Calculated results with some random noise added

compound	space group	system	method	remark	result
Hf0.5Zr0.5O2 in hafnia's polar orthorhombic form, with Hf and Zr in alternate (001) planes	-	substitutional C on the O site in the first coordination shell of an empty O lattice site	approximate HSE06	the host may rearrange around C_O–v_O(+6); C_O–v_O(+6) may not be converged; the host may rearrange around C_O(+4)	pair binding energy (C_O(+4) + v_O(+2) → C_O–v_O(+6)) -0.12 eV
diamond cubic Si	-	Sb substituting for Si immediately neighbouring a single B atom replacing Si	approximate HSE06	-	binding energy for all-neutral constituents 1.97 eV
4H-SiC	P63mc	N_C-V_Si complex	approximate HSE06	N_C–v_Si can rearrange into a lower defect; v_Si can rearrange into a lower defect	charge-neutral pair binding energy 3.55 eV
wurtzite GaN	P63mc	As on N's site next to interstitial Ga	approximate HSE06	-	binding energy (positive if they attract) (Fermi level at the valence band's top) 0.34 eV
α-Al2O3	-	complex of Y substituting for Al and an Y atom occupying an Al site	approximate HSE06	-	binding energy (attraction positive) for Y_Al(0) + Y_Al(+1) → Y_Al–Y_Al(+1) 0.07 eV
monoclinic ZrO2	-	La on Zr's site next to Ti on Zr's site	approximate HSE06	the host may rearrange around La_Zr–Ti_Zr(+2); the host may rearrange around La_Zr(+1)	charge-conserving binding energy for La_Zr(+1) + Ti_Zr(+1) → La_Zr–Ti_Zr(+2) 0.47 eV
beta-Ga2O3	C2/m	C_O-Li_i pair	approximate HSE06	the host may rearrange around C_O–Li_i(+4)	defect-pair binding energy for C_O(+3) + Li_i(+1) → C_O–Li_i(+4) -1.08 eV
HfO2	Pca21	complex of a Ti_Hf substitution and an O_i interstitial	approximate HSE06	-	complex binding energy for total charge -2 0.12 eV
wurtzite AlN	-	C_N-Zr_Al pair	approximate HSE06	-	binding energy (positive if they attract) (Fermi level at the conduction band's bottom) -0.53 eV